Al27Cu9SiAs18Se18S2 (space group I-4m2); ML-r²SCAN; static permittivity 9.6
Rb2SrAs2O6 (space group Fdd2); ML-r²SCAN; static permittivity 7.8
rhombohedral PtZnBi2O6 (space group R3, #146); ML-r²SCAN; static permittivity 33.0
monoclinic Ca4GeN4 (space group P21/c, #14); ML-r²SCAN; static permittivity 15.3
monoclinic InLa2O3F3 (space group P21/m, #11); ML-r²SCAN; static permittivity 17.3
K5La4Si4O16F (space group I-4); ML-r²SCAN; static permittivity 11.9
In4GeO8 (space group C2/m); ML-r²SCANh; static permittivity 10.9
triclinic In4Zn6YP3S9 (space group P-1, #2); ML-r²SCAN and r²SCAN+rVV10; static permittivity 11.0
orthorhombic YRaLiO3 (space group Cmcm, #63); ML-r²SCAN; static permittivity 20.1
monoclinic Ag2GeF7 (space group C2/c, #15); ML-r²SCANh; static permittivity 10.0
trigonal Ti4Rh2Ba3O14 (space group P321, #150); ML-r²SCAN; static permittivity 22.5
trigonal K4SbAs3O8 (space group P-3, #147); ML-r²SCAN; static permittivity 9.6
orthorhombic B2PtS2 (space group Ima2, #46); ML-r²SCAN and r²SCAN+rVV10; static permittivity 11.3
Rb2Y3BO4N2 (space group P63/mmc); ML-r²SCAN and HSE06; static permittivity 11.9
orthorhombic AlGa2F9 (space group I222, #23); ML-r²SCAN; static permittivity 5.46
triclinic C20H16F8I4O4 (space group P-1, #2); ML-r²SCAN and r²SCAN+rVV10; static permittivity 3.94
monoclinic barium molybdate(VI) (space group P21/c, #14); ML-r²SCANh; static permittivity 10.5
monoclinic C11H7N5 (space group Cc, #9); ML-r²SCANh; static permittivity 3.74
ReO2 (space group P21/c); ML-r²SCAN and HSE06; static permittivity 15.3
monoclinic tripotassium hexafluoroaluminate (space group P21/c, #14); ML-r²SCAN0; static permittivity 6.21
rhombohedral NdScBa3O6 (space group R3m, #160); ML-r²SCAN; static permittivity 23.2
rhombohedral MoCrNO7F (space group R3, #146); ML-r²SCAN; static permittivity 8.4
triclinic CoAgBaF6 (space group P1, #1); ML-r²SCAN+U and HSE06; static permittivity 10.6
tetragonal SnZnCu2O4 (space group I-4, #82); ML-r²SCAN; static permittivity 15.5